Surrogate-model predictions

- bixbyite In2O3 in Ia-3, Cl on O's site next to interstitial vanadium (V, which isn't a vacancy): ML-predicted hybrid DFT (HSE06) E_bind for Cl_O[1+] + vanadiumᵢ[3+] -> (Cl_O-vanadiumᵢ)[4+] (> 0 is attractive) -1.1 eV
- cuprous oxide in Pn-3m, No. 224, S_O–La_Cu center: ML-hybrid DFT (HSE06) E_bind for La_Cu[1+] + S_O[0] -> (La_Cu-S_O)[1+] (> 0 is attractive) 0.11 eV
- zinc selenide, Te_Se–Cl_Se center: ML-hybrid DFT (HSE06) E_bind for Cl_Se[1+] + Te_Se[0] -> (Cl_Se-Te_Se)[1+] (> 0 is attractive) 0.11 eV
- wurtzite beryllium oxide in P6₃mc, No. 186, O_Be–La_Be center: ML-predicted hybrid DFT (HSE06) E_bind for La_Be[1+] + O_Be[1+] -> (La_Be-O_Be)[2+] (> 0 is attractive) 0.74 eV
- zircon-type ZrSiO₄, Hᵢ–Sc_Si center: ML-predicted hybrid DFT (HSE06) E_bind for neutral pair from neutral constituents (> 0 is attractive) 5.89 eV
- germanium, Liᵢ–Bi_Ge center: estimated hybrid DFT (HSE06) E_bind for Bi_Ge[1+] + Liᵢ[1+] + 2 e⁻ -> (Bi_Ge-Liᵢ)[0] (> 0 is attractive) 0.06 eV
- cubic yttrium oxide, Ti_Y–Ca_Y center: ML-hybrid DFT (HSE06) E_bind for Ca_Y[0] + Ti_Y[1+] -> (Ca_Y-Ti_Y)[1+] (> 0 is attractive) 0.44 eV
- gallium antimonide, Sn_Ga–N_Sb center: ML-hybrid DFT (HSE06) E_bind for N_Sb[0] + Sn_Ga[1+] + 2 e⁻ -> (N_Sb-Sn_Ga)[1-] (> 0 is attractive) 0.44 eV
- gallium phosphide, Coᵢ–V_Ga center: estimated hybrid DFT (HSE06) E_bind for V_Ga[2-] + Coᵢ[1+] -> (V_Ga-Coᵢ)[1-] (> 0 is attractive) 1.79 eV
- cubic BAs in F-43m, As on B's site next to La on B's site: estimated hybrid DFT (HSE06) E_bind for As_B[0] + La_B[0] -> (As_B-La_B)[0] (> 0 is attractive) 0.08 eV
- C in Fd-3m, B on C's site next to Ga on C's site: surrogate hybrid DFT (HSE06) E_bind for B_C[1-] + Ga_C[1-] -> (B_C-Ga_C)[2-] (> 0 is attractive) -2.74 eV
- ferroelectric orthorhombic hafnium oxide, Liᵢ–Sc_Hf center: ML-predicted hybrid DFT (HSE06) E_bind for neutral pair from neutral constituents (> 0 is attractive) 5.35 eV
- beta-Si3N4 in P63/m, Hf on Si's site next to interstitial K: surrogate hybrid DFT (HSE06) E_bind for Fermi energy at the conduction band edge (> 0 is attractive) 0.05 eV
- monoclinic zirconia, W_Zr–N_O center: ML-predicted hybrid DFT (HSE06) E_bind for N_O[1-] + W_Zr[1+] -> (N_O-W_Zr)[0] (> 0 is attractive) 0.75 eV
- θ-Al2O3 in C2/m, Na on Al's site next to interstitial H: ML-predicted hybrid DFT (HSE06) E_bind for Na_Al[0] + Hᵢ[1+] -> (Na_Al-Hᵢ)[1+] (> 0 is attractive) 0.87 eV
- wurtzite GaN in P63mc, Mo on Ga's site next to Te on N's site: surrogate hybrid DFT (HSE06) E_bind for neutral pair from neutral constituents (> 0 is attractive) 0.81 eV
- 4H-silicon carbide in P6₃mc, No. 186, Fᵢ–Sb_Si center: ML-estimated hybrid DFT (HSE06) E_bind for Sb_Si[1+] + Fᵢ[1+] -> (Sb_Si-Fᵢ)[2+] (> 0 is attractive) -0.45 eV
- indium phosphide, Se_P–As_In center: estimated hybrid DFT (HSE06) E_bind for As_In[1+] + Se_P[1+] -> (As_In-Se_P)[2+] (> 0 is attractive) -0.3 eV
- silicon, Cuᵢ–Mg_Si center: ML-estimated hybrid DFT (HSE06) E_bind for neutral pair from neutral constituents (> 0 is attractive) 1.74 eV
- cadmium telluride, V_Cd–C_Cd center: surrogate hybrid DFT (HSE06) E_bind for neutral pair from neutral constituents (> 0 is attractive) 2.05 eV
- fluorite calcium fluoride, Hf_Ca–Cd_Ca center: ML-hybrid DFT (HSE06) E_bind for neutral pair from neutral constituents (> 0 is attractive) 1.2 eV
- molybdenite (molybdenum disulfide) in P6₃/mmc, No. 194, Crᵢ–C_S center: estimated hybrid DFT (HSE06) E_bind for C_S[1-] + Crᵢ[2+] -> (C_S-Crᵢ)[1+] (> 0 is attractive) 1.84 eV
- aluminum nitride, Na_Al–C_N center: ML-estimated hybrid DFT (HSE06) E_bind for neutral pair from neutral constituents (> 0 is attractive) 1.21 eV
- gallium arsenide, Na_Ga–C_Ga center: surrogate hybrid DFT (HSE06) E_bind for C_Ga[1+] + Na_Ga[1-] -> (C_Ga-Na_Ga)[0] (> 0 is attractive) 1.01 eV
- zircon-type hafnium silicate, Y_Hf–Sr_Si center: ML-estimated hybrid DFT (HSE06) E_bind for Sr_Si[2+] + Y_Hf[0] -> (Sr_Si-Y_Hf)[2+] (> 0 is attractive) 0.75 eV
- zinc-blende SiGe in F-43m, Mn on Ge's site next to a vacancy of Ge, an ordered alloy: ML-hybrid DFT (HSE06) E_bind for Mn_Ge[0] + V_Ge[1-] -> (Mn_Ge-V_Ge)[1-] (> 0 is attractive) 0.84 eV
- tetragonal tin monoxide, Nᵢ–Li_Sn center: surrogate hybrid DFT (HSE06) E_bind for neutral pair from neutral constituents (> 0 is attractive) 1.62 eV
- zinc-blende ZnS in F-43m, Zr on Zn's site next to interstitial vanadium (V, which isn't a vacancy): surrogate hybrid DFT (HSE06) E_bind for Zr_Zn[2+] + vanadiumᵢ[1+] -> (Zr_Zn-vanadiumᵢ)[3+] (> 0 is attractive) -0.63 eV
- ordered Hf₀.₅Zr₀.₅O₂ in Pc, No. 7, Na_Zr–Be_Hf center, alloy in an ordered configuration: ML-predicted hybrid DFT (HSE06) E_bind for Fermi energy at mid-gap (> 0 is attractive) -0.48 eV
- α-quartz SiO2 in P3221, Ga on Si's site next to Sn on Si's site: ML-predicted hybrid DFT (HSE06) E_bind for Ga_Si[1-] + Sn_Si[0] -> (Ga_Si-Sn_Si)[1-] (> 0 is attractive) -0.05 eV
- A-type lanthanum oxide, Coᵢ–Beᵢ center: estimated hybrid DFT (HSE06) E_bind for Beᵢ[0] + Coᵢ[0] -> (Beᵢ-Coᵢ)[0] (> 0 is attractive) 0.31 eV
- monoclinic gallium oxide, Oᵢ–As_O center: estimated hybrid DFT (HSE06) E_bind for As_O[1-] + Oᵢ[2-] -> (As_O-Oᵢ)[3-] (> 0 is attractive) -0.16 eV